Estimated by a model fitted to DFT

{"compound": "BAs", "space_group": "F-43m", "system": "Zr migration by the vacancy mechanism, zinc-blende, on B's site, paired with a vacancy of B, charge +1", "method": "ML-DFT (r2SCAN)", "migration barrier [eV]": 4.11}